According to ML-r2SCAN+rVV10, non-crystalline Ge-S-Te (33 at.% S and 24 at.% Te, balance Ge) (remark: a learned potential made the glass) has a Young's modulus of 26 GPa.

According to ML-r2SCAN+rVV10, non-crystalline Sb-N (9 at.% N, balance Sb) (remark: a learned potential made the glass) has a Young's modulus of 31 GPa.

At the ML-r2SCAN+rVV10 level, non-crystalline Al15.7Hf8.8Si7Zr5.1O59.6N3.8 (remark: a learned potential made the glass) shows a Young's modulus of 134 GPa.

At the ML-r2SCAN+rVV10 level, amorphous As33Ge9Se58 (remark: a learned potential made the glass) shows a Young's modulus of 15 GPa.

According to ML-DFT (r2SCAN), a-Co-Si-B (4 at.% Si and 3 at.% B, balance Co) (remark: a learned potential made the glass; the modulus is about 15% above a fully relaxed glass's) has a Young's modulus of 158 GPa.

At the ML-r2SCAN+rVV10 level, amorphous Al48Hf33Ni19 oxynitride with 11% N (remark: a learned potential made the glass) shows a Young's modulus of 150 GPa.

According to ML-r2SCAN+rVV10, non-crystalline Si-B-Al-O (cation ratio Si:B:Al = 70:19:11) (remark: a learned potential made the glass) has a Young's modulus of 59 GPa.

According to ML-r2SCAN+rVV10, amorphous Si25Se69Te6 (remark: a learned potential made the glass) has a Young's modulus of 12 GPa.

According to ML-r2SCAN+rVV10, amorphous C63H23N8Si6 at 2.525 g/cm³ (remark: a learned potential made the glass) has a Young's modulus of 290 GPa.

At the ML-r2SCAN+rVV10 level, amorphous Ge7S61Se24Nb8 (remark: a learned potential made the glass) shows a Young's modulus of 13 GPa.

At the ML-r2SCAN+rVV10 level, non-crystalline B-Mo-Si (16 at.% Mo and 16 at.% Si, balance B, ρ = 2.698 g/cm³) (remark: a learned potential made the glass) shows a Young's modulus of 301 GPa.

At the ML-r2SCAN+rVV10 level, amorphous Si74Mg22Ba4 oxynitride with 48% N (remark: a learned potential made the glass) shows a Young's modulus of 141 GPa.

At the ML-r2SCAN+rVV10 level, amorphous Al77Zr16P7 oxide (remark: a learned potential made the glass) shows a Young's modulus of 143 GPa.

At the ML-r2SCAN+rVV10 level, amorphous Ge78Mg22 oxide (remark: a learned potential made the glass) shows a Young's modulus of 68 GPa.

According to ML-r2SCAN+rVV10, non-crystalline Mg-B-Y-Si-O (cation ratio Mg:B:Y:Si = 64:24:9:3) (remark: a learned potential made the glass) has a Young's modulus of 109 GPa.

According to ML-r2SCAN+rVV10, non-crystalline In-Se (48 at.% Se, balance In) (remark: a learned potential made the glass) has a Young's modulus of 38 GPa.